Output of a DFT surrogate for possibly hypothetical materials (not first-principles results).

When cobalt (0001) on top of magnesium carbonate (10−14) (calcite structure) is calculated with ML-r²SCAN+rVV10 with HSE06 band edges, the n-SBH is 2.7 eV.

When copper (001) on top of silica (0001) (quartz structure) is calculated with ML-r²SCAN+rVV10 with HSE06 band edges, the n-SBH is 2.3 eV.

When Cu(001) on CaF2(110) (fluorite structure) is calculated with ML-r²SCAN+rVV10 with HSE06 band edges, the n-SBH is 4.2 eV.

We ran ML-r²SCAN+rVV10 with HSE06 band edges on Al(111) on Sr-ended SrHfO3(010) (orthorhombic perovskite structure) and found that its n-SBH is 1.4 eV.

When aluminum (111) on top of Zr-ended calcium zirconate (010) (orthorhombic perovskite structure) is calculated with ML-r²SCAN+rVV10 with HSE06 band edges, the n-SBH is 1.5 eV.

We ran ML-r²SCAN+rVV10 with HSE06 band edges on Rh(111) on MgTiO3(10−14) (ilmenite structure) and found that its n-SBH is 1.5 eV.

We ran ML-r²SCAN+rVV10 with HSE06 band edges on palladium (111) on top of indium tantalate (−111) (wolframite structure) and found that its n-SBH is 2.5 eV.

We ran ML-r²SCAN+rVV10 with HSE06 band edges on bismuth (0001) on top of silica (001) (α-cristobalite structure) and found that its n-SBH is 3.0 eV.

We ran ML-r²SCAN+rVV10 with HSE06 band edges on Ag(111) on GeO2(110) (rutile structure) and found that its n-SBH is 0.3 eV.

When yttrium (0001) on top of lithium tantalate (11−20) (lithium niobate structure) is calculated with ML-r²SCAN+rVV10 with HSE06 band edges, the n-SBH is 0.7 eV.

When ruthenium (0001) on top of magnesium tungstate (010) (wolframite structure) is calculated with ML-r²SCAN+rVV10 with HSE06 band edges, the n-SBH is 0.7 eV.

When Rh(001) on ZrO2(210) (polar orthorhombic hafnia structure) is calculated with ML-r²SCAN+rVV10 with HSE06 band edges, the n-SBH is 2.5 eV.

We ran ML-r²SCAN+rVV10 with HSE06 band edges on cadmium (0001) on top of germanium dioxide (110) (rutile structure) and found that its n-SBH is 0.2 eV.

We ran ML-r²SCAN+rVV10 with HSE06 band edges on AgMg (110) on top of alumina (01−12) (corundum structure) and found that its n-SBH is 3.4 eV.

We ran ML-r²SCAN+rVV10 with HSE06 band edges on Pt3Sn (111) on top of antimony trioxide (100) (valentinite structure) and found that its n-SBH is 1.5 eV.